README: all listed values are machine-learned estimates of what the stated method would give and should not be cited as calculations or measurements. Some random noise has been added.

When the RuAl(110)/Y-ended aluminium diboride-type YB2(11-21) boundary decorated with an amount of Cl equivalent to 1/2 ML (remark: this method has passed no lab check, and failed one on pairs that react) is treated with surrogate r2SCAN+rVV10, the work of separation (relaxed separated slabs minus the joined interface, per unit area, with the impurity on its preferred side) is about 1.0 J/m2.
For one Au atom in place of a host In atom next to the In monovacancy in crystalline InGaZnO4, with Ga and Zn ordered in rows (remark: all defects neutral), the pair binding energy expected from surrogate HSE06 is 1.5 eV.
When Mg at a site normally held by Ge paired with interstitial W at nearest-neighbour distance in Ge (remark: all defects neutral) is treated with surrogate HSE06, the defect-pair binding energy is about 2.1 eV.
Surrogate r2SCAN relaxed interfacial work of separation for Pt(111) deposited over 1.1e15 F atoms per square centimetre on β-YF3-type YF3(010) (remark: not checked against measurements): 0.5 J/m².
If you need the separation energy per unit area (after relaxation, impurity kept on the side that minimizes the energy) for Sr(111) on V2C(111) (ζ-Fe2N structure) with Cl at a coverage of 1.50 ML between them (remark: not checked against measurements), surrogate r2SCAN gives 0.5 J/m².
What does surrogate r2SCAN+rVV10 give for the relaxed work of separation (impurity left on the energetically preferred surface) of CuAu(101)/SiC(10-10) (4H structure) with H impurities at 2.4e14 cm⁻² between film and substrate (remark: this method failed its lab check)? 1.7 J/m².
The surrogate r2SCAN result for the work of separation (relaxed separated slabs minus the joined interface, per unit area, with the impurity on its preferred side) of the interface between Cu(001) and Ta3N5(110) (pseudobrookite structure) containing 6.2e14 S atoms per square centimetre (remark: not checked against measurements) is 0.4 J/m2.
Here the binding energy (separated minus paired, all defects neutral) for an extra Co atom between lattice sites adjacent to a single Be atom replacing Ca in CaF2 (Fm-3m) is given by surrogate HSE06 as 2.9 eV.
For a system consisting of a single P atom replacing Si at the boundary between Si(001) and a film of NiGe (remark: an idealized interface), the surrogate r2SCAN segregation energy (dopant energy at the best interface site minus that inside the semiconductor) is about -1.1 eV.
We report the surrogate HSE06 binding energy for a single Ga atom replacing Si in the first coordination shell of the C-on-Si substitution in SiGe (remark: all defects neutral) as 0.6 eV.
For a system consisting of an extra Mn atom between lattice sites trapped by a vacant site bordered by three Al in substitutional positions in Ge (Fd-3m), the surrogate HSE06 neutral-interstitial binding energy is about 2.8 eV.
Based on surrogate r2SCAN, the relaxed adhesion energy (work per area to split the interface, minimized over which surface keeps the impurity) for a film of Sn(100) on LiTaO3(11-20) (lithium niobate structure) with 2.5e14 atoms/cm² of Mn at the interface (remark: not checked against measurements) is estimated at 0.07 J/m2.
